Nb2Pd3PtAl2 in P3m1
functional: ML-r2SCAN
daylight through a 10 nm film: 19 %

monoclinic VCo₄Mo₃ in #8
functional: ML-r2SCAN
daylight through a 10 nm film: 11 %

tetragonal Mg₂RhY₂ in #141
functional: ML-r²SCAN+rVV10
daylight through a 10 nm film: 32 %

Co2NbSn in P63/mmc
functional: ML-r2SCAN
daylight through a 10 nm film: 15 %